Estimates, from a fitted model

ML-estimated fundamental gap [electronvolts]
Sr2Se5Sb2: 1.22
Eu2ZnO4: 3.34
Si0.2Ge0.8Sb: 0.57
K2BaNb2Se11: 1.54
Cs3Bi0.3I9Sb1.7: 1.92
Ca0.8Sr0.2SnN2: 2.26
Ag2Nd10H6O19: 3.70
Ho0.99Te0.01Ni0.92Sb: 0.16